YAu on α-Ga2O3(11-20) | ML-r2SCAN with HSE06 band edges (remark: this method failed a lab check) | electron injection barrier 0.4 eV
K2CuSb (Cmcm), (100) surface | an ML model of the study of adsorption in HSE06 (starting from r2SCAN's structures) | HSE06 ΔE_ads(O) 0.7 eV
orthorhombic Cu2MgSiS4(110) with a cubic TmNiSb(110) overlayer | ML-r2SCAN+rVV10 with HSE06 band edges (remark: 4f levels left out) | valence band discontinuity ΔE_v (positive if higher in the film) 1.6 eV
NbCs2KS4(100) surface (I-42m) | ML-DFT-r2SCAN | E_vac − E_VBM 5.3 eV
interface between NbC and GaSb(110) | ML-DFT-r2SCAN | specific interface energy γ_i 1.0 J m⁻²
single-layer HfS2 contacted by Os(10-10) | ML-r2SCAN+rVV10 | unrelaxed interfacial cleavage energy 1.9 J m⁻²
amorphous Si43Ge34Se23 | ML-r2SCAN+rVV10 (remark: a learned potential made the glass) | density ρ 4.0 g cm⁻³
amorphous silicon aluminum oxynitride (Al/(Si+Al) = 0.12, N/(N+O) = 0.09) | ML-r2SCAN+rVV10 (remark: a learned potential made the glass) | density ρ 2.4 g cm⁻³
film of V3Nb on a-HfO2 | ML-DFT-r2SCAN (remark: a learned potential made the glass) | work of separation with slabs frozen at the interface geometry 3.5 J m⁻²
BiGaAlO2 (Cm) | ML-DFT-r2SCAN | plasma frequency 5.3 eV
shcherbinaite-structured V2O5(001) with a Ru(0001) overlayer | ML-r2SCAN+rVV10 (remark: this method failed a lab check) | work of separation 1.4 J m⁻²
zinc gallium oxide (C2/m) | ML-DFT-r2SCAN (remark: without LO-TO splitting) | highest Γ-point phonon frequency 728 cm⁻¹
AlRu2YSr (P21/m) | ML-DFT-r2SCAN | enthalpy of formation -0.3 eV atom⁻¹
GaRh2Ca8 (Cm), neutral missing Rh atom, Rh-rich limit | ML-DFT-r2SCAN | ΔE_f 1.2 eV
amorphous Se0.55Ge0.31S0.14 | ML-r2SCAN+D3 (remark: a learned potential made the glass) | estimated energy gap excluding band tails 1.8 eV
AuCaGe (Imm2) | ML-DFT-r2SCAN | modulus of rigidity (G) 41 GPa